Learned estimates of DFT results for materials that may not exist (not simulated directly)

Calculations on Ta4N5(100) grown on Rh2S3(100) with ML-r2SCAN+rVV10 (remark: this method failed a lab check) yield an ideal work of separation of 2.24 J/m2.
With ML-r2SCAN+rVV10, we obtain for K2Te(111) grown on rhombohedral GeTe(11-20) (remark: this method failed a lab check) an ideal work of separation of 0.28 J/m2.